Y9Ti2Pd3Rh24 (space group R3m) was studied in ML-r2SCAN meta-GGA, where its transverse sound speed equals 2.6 km/s. Within ML-r2SCAN meta-GGA, Sc8ZnSi2 (space group C2/m) is found to have a transverse sound speed of 3.3 km/s. MgScIn2 (space group P6_3/mmc) was studied in ML-r2SCAN meta-GGA, where its transverse sound speed equals 2.3 km/s. Sc2AgAl3 (space group P6_3/mmc) was studied in ML-r2SCAN meta-GGA, where its transverse sound speed equals 3.9 km/s. Within ML-r2SCAN meta-GGA, MnPtAu6 (space group C2/m) is found to have a transverse sound speed of 1.3 km/s. ZrHfCSb (space group P-3m1) was studied in ML-r2SCAN meta-GGA, where its transverse sound speed equals 2.4 km/s. C6H12HgN8O4 (space group P-1) was studied in ML-r2SCAN+rVV10, where its transverse sound speed equals 1.6 km/s. Ca2In3Bi3 (space group Pmmm) was studied in ML-r2SCAN+rVV10, where its transverse sound speed equals 1.3 km/s.